Properties predicted by machine learning (not calculations):

[ML-RPBE] (100) orthorhombic BaGaNi surface (#62): adsorption energy of H by RPBE = -0.30 eV
[ML-r²SCAN] Al32AsN31 (P-43m) (remark: without LO-TO splitting): top optical phonon = 813 cm-1